Rh(111) on Li3PO4(010) (lithiophosphate structure) | ML-r2SCAN+rVV10 with HSE06 band edges | Schottky barrier Φ_n 4.51 eV
glassy Si0.87Zr0.07Ba0.06O1.53N0.27 | ML-r2SCAN+rVV10 (remark: a learned potential made the glass) | tensile modulus 82 GPa
Li3CaSi6C6 in P-31m, no. 162 | ML-DFT-r2SCAN | modulus of rigidity (G) 105 GPa
Ti4SnC2Sb in P-6m2, neutral C vacancy, C-rich | ML-DFT-r2SCAN | formation energy E_f 2.87 eV
Hf2MgZr8ScFe8 in Immm, no. 71 | ML-DFT-r2SCAN | unscreened plasma frequency 2.58 eV
La3NbO7 in Cmcm, no. 63 | ML-DFT-r2SCAN | modulus of rigidity (G) 70 GPa
Al0.6875Ga0.3125As0.75P0.25/Ge0.5625Si0.4375 heterostructure grown on Ge(001) | ML-HSE06 + SOC (remark: this method failed a lab check) | VBO (Al0.6875Ga0.3125As0.75P0.25 relative to Si0.4375Ge0.5625) -0.74 eV
DyRhAu5 in P4/mmm, no. 123 | ML-DFT-r2SCAN | electrical resistivity at 300 K 13.9 μΩ cm
amorphous SiO2/HfO2 with an oxide layer of Zr | ML-DFT-r2SCAN (remark: a learned potential made the glass; this method failed a lab check; the HfO2 is largely crystalline) | ΔV_T -0.091 V
CaZrO3(001) grown on tetragonal GeO2(100) | ML-r2SCAN+rVV10 (remark: this method failed a lab check) | work of separation W_sep 2.02 J/m^2
Li(110) on LiYF4(101) (scheelite structure) | ML-r2SCAN+rVV10 with HSE06 band edges | Schottky barrier Φ_n 2.09 eV
WSe2 monolayer contacted by TaSe2 | ML-r2SCAN+rVV10 with HSE06 band edges (remark: this method failed a lab check) | Schottky barrier Φ_n 1.82 eV
CsSe4 in Pbcm, neutral Se vacancy, Se-rich | ML-DFT-r2SCAN | formation energy E_f 0.43 eV
I41/amd BaCu2O2(101) on Pnnm FeAs2(010) | ML-r2SCAN+rVV10 with HSE06 band edges | VBO (BaCu2O2 relative to FeAs2) 0.09 eV
ZrMn2Fe3 in R3m, no. 160 | ML-DFT-r2SCAN | modulus of rigidity (G) 77 GPa
In(SeO3)F in P-1, (001) surface, from the bulk band edges | ML-DFT-HSE06 | ionization energy 8.20 eV
α-In2Se3 monolayer (octahedral In down) contacted by Ir(100) | ML-r2SCAN+rVV10 | rigid work of separation 3.50 J/m^2
Ag9In27As17NSe18 in Pmm2, no. 25 | ML-r2SCANh | predicted band-gap energy 0.50 eV
ZrFePo in F-43m, no. 216 | ML-DFT-r2SCAN | modulus of rigidity (G) 65 GPa
glassy SiO2-ZrO2 (molar ratio 73:27) | ML-DFT-r2SCAN (remark: a learned potential made the glass) | ε_s 6.35
Sr2IrC in R3 | ML-r2SCAN+rVV10 | bulk modulus B 50.9 GPa
glassy As53Se44Hf3 | ML-r2SCAN with HSE06's shift (remark: a learned potential made the glass; this method failed a lab check) | predicted Tauc band gap 1.34 eV
In6Sn2Sb4S13 in P21/c, no. 14, (100) face, from the bulk band edges | ML-r2SCAN+rVV10 | ionization energy 5.32 eV
BaCa2Cu2Ge2 in R-3m | ML-r2SCAN, quasi-harmonic to first order | r2SCAN-calculated average linear thermal expansivity at room temperature 16.2 ×10⁻⁶ K⁻¹